Neither calculated nor measured, every value below is a machine-learned model's estimate of what the named method would find. Some random noise has been added.

The table lists the estimated r2SCAN segregation energy (energy change on moving the dopant from inside the semiconductor to its most stable interface site) for the HfGe/Si(110) heterointerface hosting an interstitial Nb atom (remark: an idealized interface) as about -3.02 eV.
The entry for a vacancy on the Hf sublattice adjacent to an interstitial Na atom in HfO2 (Pca21) records the estimated HSE06 pair stabilization energy (energy saved by combining two neutral defects into a neutral complex) as 8.0 eV.
Our estimated r2SCAN estimate of the segregation energy (minimum dopant energy over interface sites minus its energy within the semiconductor) for the Lu/Si(111) heterointerface hosting one Sn atom in place of a host Si atom (remark: an idealized interface) is about -0.7 eV.
For TiN(001) on MnP-type NiGe(111) with B at an areal density of 12.3 nm^-2 where the two meet (remark: this method has passed no lab check, and failed one on pairs that react), the relaxed separation work (lower of the values for leaving the impurity on the film or on the substrate) at the estimated r2SCAN+rVV10 level of theory is about 1.76 J/m2.
Estimated defect binding energy (pair and separate parts all uncharged, positive means bound) for Ta occupying one Al site with the La_Al substitutional defect as its nearest neighbour in θ-Al2O3 (estimated HSE06): 0.2 eV.
Estimated r2SCAN interface segregation energy for one C atom in place of a host Si atom at the interface that Si(001) forms with Hf2Cu (relaxed from COD 1524980) (remark: an idealized interface): -0.6 eV.
System: an overlayer of V(110) on X1 oxyorthosilicate-type La2SiO5(-101) with F at a dose of 9.7e14 cm^-2 at the buried interface (remark: this method failed a lab check: a work of adhesion's change between two substrates); functional: estimated r2SCAN+rVV10; work of separation after relaxation: 1.0 J/m².
The table lists the estimated r2SCAN segregation energy per dopant atom for B on a host lattice site located at the Ge(001)/amorphous Al2Si2O7 boundary (remark: an idealized interface; a learned potential made the glass) as -2.5 eV.
For interstitial Ag trapped by the P3V cluster in germanium, we find the estimated HSE06 incremental binding energy (separate cluster and interstitial minus the combined complex, all neutral) to be 3.93 eV.
With estimated HSE06, the binding energy (neutral pair relative to its separate neutral parts, positive if bound) for one C atom in place of a host N atom immediately neighbouring substitutional Cl on the N site in BN (P63/mmc) is 5.28 eV.
The short answer is that the estimated HSE06 binding energy (neutral pair relative to its separate neutral parts, positive if bound) for the 1NN complex of an extra Co atom between lattice sites with Bi substituting for Si in SiGe (F-43m) is 0.6 eV.
Using estimated HSE06, we find that the pairing energy (isolated neutral defects minus neutral pair, positive if bound) for Zr on the Si sublattice adjacent to an empty Si lattice site in orthorhombic Si2N2O is about 3.57 eV.
For CuAl2-type Ta2B(101) coated with W(110), with 4.6 F atoms per square nanometre at the boundary (remark: this method has passed no lab check, and failed one on pairs that react), the estimated r2SCAN+rVV10 work of separation after relaxation is 2.2 J/m2.
Estimated HSE06 | a single Sn atom replacing Zn as a nearest neighbour of Ru occupying one Zn site in zinc-blende ZnSe | binding energy (cost of moving the two defects far apart, all species neutral) | 0.97 eV
